# Neural-network predictions for real and hypothetical materials

A neutral Ge vacancy in NaLa4InGe2Te3 in P3m1 (Ge-rich) was studied in ML-r2SCAN, where its E$_{form}$ equals 2.00 eV. triclinic YAlAs$_{2}$ in P$\bar{1}$ was studied in ML-HSE06, where its electronic contribution to the dielectric constant equals 10.9.